Approximate values: calculated results with some random noise added.

For Hf on La's site next to interstitial H in hexagonal La2O3 (P-3m1) (remark: a level of Hf_La–H_i(-1) may be missing; a level of Hf_La–H_i(-2) may be missing), the transition level above valence band (-1/-2) expected from approximate DFT-HSE06 is 5.30 eV.
Modelling the V(S)-H(i) associate in 2H-WS2 with approximate DFT-r2SCAN, one finds that the transition level above valence band (+1/0) is about 0.6 eV.
Next is Ti on Zr's site next to a vacancy of O in monoclinic ZrO2 (P21/c), where approximate PBE0 puts the transition level above valence band (+1/0) at 5.1 eV.
Next is the V(O)-V(O) associate in rutile GeO2, where approximate DFT-HSE06 puts the transition level above valence band (+2/+1) at 3.37 eV.
Turning to Mg(Ga) in β-Ga2O3 (C2/m, no. 12), the approximate DFT-HSE06 transition level above valence band (+1/0) amounts to 0.42 eV.
The entry for the Al(Sc)-V(Sc) associate in bixbyite Sc2O3 records the approximate PBE0 transition level above valence band (0/-3) as 2.8 eV.
Turning to the O(i)-O(i) associate in HfZrO4 (Pc, no. 7, an ordered alloy), the approximate DFT-HSE06 transition level above valence band (+2/0) amounts to about 1.47 eV.
Evaluating the transition level above valence band (+2/+1) for the Mn(Ga)-V(Ga) associate in wurtzite GaN with approximate DFT-HSE06 gives 1.2 eV.
The approximate DFT-HSE06 data give the transition level above valence band (-3/-4) for the N(O)-W(Hf) associate in HfZrO4 (Pc, no. 7, an ordered alloy) (remark: some electrons of N_O–W_Hf(-4) may be the host's own; a level of N_O–W_Hf may be missing) as about 5.65 eV.
Approximate PBE0 predicts the transition level above valence band (+1/-1) for the V(Zn)-H(i) associate in InGaZnO4 (P2/m, no. 10, an ordered alloy) (remark: the host may rearrange around v_Zn–H_i(+1)) to be about 1.04 eV.
For the F(O)-N(O) associate in rhombohedral LaAlO3 (R-3c, no. 167) (remark: the host may rearrange around F_O–N_O(+3)), the transition level above valence band (+4/+3) expected from approximate DFT-HSE06 is 1.31 eV.
